Machine-learning estimates, not calculations

At the estimated HSE06 level, a single Te atom replacing O immediately neighbouring F on the O sublattice in quartz (SiO2) in P3221 shows a pair binding energy for a Fermi level at mid-gap of 0.95 eV.
At the ML-HSE06 level, Fe on Ge's site next to Si on Ge's site in diamond-cubic Ge shows a pair binding energy (Fe_Ge(0) + Si_Ge(0) → Fe_Ge–Si_Ge(0)) of 0 eV.
According to ML-HSE06, C replacing a Ga atom paired with Se at an O site in β-Ga2O3 has a complex binding energy with E_F at the host's own trapped hole's level of 0.76 eV.
According to ML-HSE06, substitutional Li on the Ga sublattice next to a Mg atom occupying a Ga site in zinc-blende GaAs has an equilibrium binding energy at mid-gap of -0.53 eV.
At the estimated HSE06 level, the F interstitial in the first coordination shell of interstitial Li in wurtzite ZnO shows a binding energy for E_F pinned at mid-gap of 0.84 eV.
At the surrogate HSE06 level, the nearest-neighbour pair of Si on the In sublattice and one Ca atom in place of a host In atom in bixbyite In2O3 shows a stabilization energy of the pair in Ca_In(-1) + Si_In(+1) → Ca_In–Si_In(0) of 0.67 eV.
At the ML-HSE06 level, the nearest-neighbour configuration of one Lu atom in place of a host Al atom and the Li_Al substitutional defect in wurtzite AlN shows a pair binding energy at total charge 0 of 0.32 eV.
According to surrogate HSE06, the Li_Hf substitutional defect paired with In substituting for Hf at nearest-neighbour distance in monoclinic HfO2 in P21/c has a complex binding energy, In_Hf(-1) + Li_Hf(-3) → In_Hf–Li_Hf(-4) of -0.49 eV.
According to ML-predicted HSE06, a complex of substitutional arsenic on the scandium sublattice and a N_i interstitial in bixbyite Sc2O3 has a complex binding energy, As_Sc(+2) + N_i(+1) → As_Sc–N_i(+3) of 0.43 eV.
According to estimated HSE06, a single O interstitial in the first coordination shell of one Zn atom in place of a host B atom in cubic BN has an energy lowering upon pairing, Zn_B(-1) + O_i(-2) → Zn_B–O_i(-3) of -0.62 eV.
According to estimated HSE06, the Ga_Al-V_O pair in rhombohedral LaAlO3 has a binding energy with pair and constituents neutral of 0.74 eV.
According to ML-estimated HSE06, a strontium atom occupying an aluminum site paired with a vacancy on the oxygen site in θ-Al2O3 has a E_B (neutral) of 3.96 eV.
At the estimated HSE06 level, the Mg_Si-F_i complex in 4H-SiC shows a Fermi-level-dependent binding energy at the valence band's top of 1.54 eV.
At the ML-predicted HSE06 level, a Be_i interstitial beside phosphorus on the titanium site in rutile TiO2 shows a binding energy (positive if they attract) (P_Ti(-1) + Be_i(+2) → P_Ti–Be_i(+1)) of 0.69 eV.
According to surrogate HSE06, a Se atom occupying a Si site paired with a Mn_i interstitial in c-Si has a binding energy (attraction positive) for Se_Si(+1) + Mn_i(+1) → Se_Si–Mn_i(+2) of 0.42 eV.
According to ML-HSE06, an empty In lattice site paired with substitutional Ba on the In site at nearest-neighbour distance in InGaZnO4 in P2/m (an ordered alloy) has a binding energy for Ba_In(-1) + v_In(-2) → Ba_In–v_In(-3) of 0.24 eV.
According to surrogate HSE06, the Cu_Si-Sc_Si complex in zircon, ZrSiO4 has a fixed-charge binding energy for Cu_Si(0) + Sc_Si(-1) → Cu_Si–Sc_Si(-1) of 0.32 eV.
At the ML-predicted HSE06 level, the I_N-Sc_Ga pair in hexagonal GaN shows a pair binding energy at total charge +2 of 0.24 eV.
At the ML-HSE06 level, a vacancy on the Ge site beside Cu substituting for Ge in quartz-type GeO2 shows a binding energy (positive if they attract) (Fermi level at mid-gap) of 2.06 eV.
At the estimated HSE06 level, Y substituting for Mo next to O on the S sublattice in molybdenite (MoS2) in P63/mmc shows a binding energy (positive if they attract) (Fermi level at mid-gap) of 0.76 eV.
According to ML-HSE06, Zr substituting for Hf adjacent to an extra F atom between lattice sites in HfSiO4 in I41/amd has a pair binding energy at total charge -2 of -0.17 eV.
According to ML-predicted HSE06, the first-neighbour pair formed by the Lu-on-La substitution and substitutional Sr on the La site in hexagonal La2O3 in P-3m1 has a binding energy for Lu_La(0) + Sr_La(-1) → Lu_La–Sr_La(-1) of 0.09 eV.
At the surrogate HSE06 level, the Mg_Si-Be_i pair in SiGe, ordered as zinc blende (the real alloy is random) shows a binding energy at E_F = the conduction band's bottom of 0.39 eV.
At the ML-predicted HSE06 level, the Ag_Zr substitutional defect immediately neighbouring a vacancy on the O sublattice in monoclinic ZrO2 shows a binding energy associated with Ag_Zr(-3) + v_O(+2) → Ag_Zr–v_O(-1) of 2.32 eV.
According to ML-estimated HSE06, Zr substituting for Zn next to one As atom in place of a host Te atom in zinc-blende ZnTe has an energy lowering upon pairing, As_Te(-1) + Zr_Zn(+2) → As_Te–Zr_Zn(+1) of 1.01 eV.
According to ML-predicted HSE06, a tantalum atom occupying a calcium site next to zirconium substituting for calcium in fluorite CaF2 has an energy released by the reaction Ta_Ca(+3) + Zr_Ca(+2) → Ta_Ca–Zr_Ca(+5) of -1.5 eV.